Neural-network predictions for real and hypothetical materials (not first-principles results):

formula; symmetry; case; method; remark; result
Sn2CrSrF8; Pmmm; -; ML-HSE06; -; estimated E_gap with SO coupling 3.31 eV
LiTlTeBr6; P312; -; ML-r2SCAN+rVV10; -; electron effective mass me* along the c direction 0.74 m₀
Cu2SrGeS4; P3121; missing Cu atom; ML-r2SCAN with HSE06 band edges; further charges may be stable; trap depth Ec − Et (0/1−) 2.29 eV
Sb3SI7; C2/m; -; ML-r2SCAN+D4; -; net magnetic moment μ 0.000 μB per atom
Sr2InRh3O8; R3m; -; ML-r²SCAN; -; effective g33 along the optimum direction 123 mV m/N
AlRu2Ta2Sb; I-42d; evaluated at temperature T = 300 K; ML-r²SCAN; -; phonon thermal conductivity for a grain size of 100 nm 8.1 W/mK
Ba3Te2Se; Immm; -; ML-r2SCAN+rVV10; -; universal anisotropy index A^U 1.52
WZn2ScSe5; P1; -; ML-r²SCAN; -; cohesive energy Ec 3.97 eV atom⁻¹